Properties predicted by machine learning for materials that may not exist:

Compound  Space group  Method  Result
iron borate  R-3c, rhombohedral  ML-r2SCAN, quasi-harmonic to first order  mean linear thermal expansion at 300 K by r2SCAN 6 10⁻⁶/K
SnO2(100) (P42/mnm)/RuP2(101) (Pnnm) heterostructure  -  ML-r2SCAN+rVV10 with HSE06 band edges  valence offset (film less substrate) -2.7 eV